Surrogate-model predictions

formula  functional  remark  work of separation [J/m²]
Im-3m Cr(110)/Fd-3m Lu$_{2}$Ti$_{2}$O$_{7}$(110)  surrogate r²SCAN+rVV10  this method failed a lab check: work of separation  1.54
Fm-3m Pt(111)/R-3 ZnPdF$_{6}$(0001)  surrogate r²SCAN+rVV10  this method failed a lab check: work of separation  1.64
Pmn2$_{1}$ Cu$_{2}$CdGeS$_{4}$(010)/R-3 SbI$_{3}$(0001)  surrogate r²SCAN+rVV10  -  0.25
Pm-3m Ti$_{3}$AlC(110)/F-43m ZnSe(100)  surrogate r²SCAN+rVV10  this method failed a lab check: work of separation  2.68